Machine-learning estimates, not calculations

We ran surrogate HSE06 on Ge on Y's site next to K on Y's site in C-type Y2O3 and found that its binding energy of the complex formed via Ge_Y(+1) + K_Y(+1) → Ge_Y–K_Y(+2) is 0.96 eV.

When He on interstitial sites in charge state +2 in wurtzite ZnO is calculated with ML-predicted r2SCAN, the long-range migration barrier is 1.1 eV.

We ran ML-predicted r2SCAN on Ru(i)(0) in HfO2 (space group P21/c) (monoclinic) and found that its migration enthalpy is 2.59 eV.

When Cl on the C sublattice in the first coordination shell of substitutional N on the C site in 4H-SiC is calculated with ML-predicted HSE06, the binding energy for E_F pinned at the valence band's top is -1.28 eV.

When O at a site normally held by Ga with Li substituting for Ga as its nearest neighbour in monoclinic Ga2O3 is calculated with ML-estimated HSE06 (remark: shallow levels aren't counted), the ε(+2/+1) above the valence band maximum is 0.85 eV.

When interstitial N adjacent to a single Sn atom replacing C in cubic diamond (C) is calculated with ML-estimated HSE06 (remark: shallow levels aren't counted), the 0/-1 charge-state transition energy above the VBM is 3.13 eV.

When the As_Al-Cr_i pair in wurtzite AlN is calculated with ML-estimated HSE06, the binding energy for As_Al(-2) + Cr_i(0) → As_Al–Cr_i(-2) is 1.87 eV.

We ran ML-HSE06 on F on N's site next to Ta on Si's site in Si2N2O (space group Cmc21) and found that its defect-pair binding energy for F_N(0) + Ta_Si(-1) → F_N–Ta_Si(-1) is 2.41 eV.